Neural-network predictions for real and hypothetical materials

Pt (111)/B₄C (010) / ML-r2SCAN+rVV10 with HSE06 band edges (remark: this method failed a lab check) / electron barrier 2.52 eV
WN (101̄2)/Rb₂Se₃ (010) / ML-r2SCAN+rVV10 with HSE06 band edges (remark: this method failed a lab check) / electron barrier 0.36 eV
Pm-3m HfRu(110) on I23 Bi12SiO20(100) / ML-r2SCAN+rVV10 with HSE06 band edges (remark: this method failed a lab check) / electron barrier 0.84 eV
TiB₂ (0001)/ScAlCO (011̄2) / ML-r2SCAN+rVV10 with HSE06 band edges (remark: this method failed a lab check) / electron barrier 0.59 eV
Nd (0001)/hexagonal BN (0001) / ML-r2SCAN+rVV10 with HSE06 band edges (remark: this method failed a lab check; 4f levels left out) / electron barrier 1.28 eV
Ga (100)/Cu₂ZnGeS₄ (103) / ML-r2SCAN+rVV10 with HSE06 band edges (remark: this method failed a lab check) / electron barrier 0.80 eV
RuAl (111)/SrCaGe (100) / ML-r2SCAN+rVV10 with HSE06 band edges (remark: this method failed a lab check) / electron barrier 0.25 eV
Ti (0001)/Te (101̄0) / ML-r2SCAN+rVV10 with HSE06 band edges (remark: this method failed a lab check) / electron barrier 0.33 eV